Estimates, from a fitted model

Columns: ML-estimated elastic constant c44 [GPa]; ML-estimated volume modulus [gigapascals]; ML-estimated formation enthalpy [eV per atom]; ML-estimated thermal conductivity [W m⁻¹ K⁻¹]; ML-estimated characteristic Debye temperature [kelvins]
GeNi2 40.3 180 -0.31 22.0 340
Ti0.43V0.57 39.9 130 -0.01 12.6 310
Pb3Co0.94Mg0.06Ta2O9 63 120 -2.2 1.52 310
Na2TiCl6 9.6 16 -1.9 1.03 210
Nb0.21Zr0.79 20.4 100 -0.05 12.8 190
Fe0.5Mn0.5 140 140 -0.03 28.2 450
Ti0.04Al0.76Co6.32W0.88 159 210 -0.09 20.1 460
Zn3Re2Cl14 9.8 18 -1.0 1.04 180
K3Bi5I4O16 20.6 45 -1.1 0.76 210
Mg0.92Mn0.08O2K2 18.7 50 -2.0 2.36 360
EuZn3 34.1 52 -0.31 15.8 240
Cs2SBr6 8.5 13 -1.0 0.56 120
LaTlF4 20.4 49 -3.5 1.33 230
Ge5Se7 13.5 21 -0.31 1.66 180
HfPt2 95 210 -1.1 16.0 240
Nb0.71Zr0.29 17.1 140 -0.05 15.5 210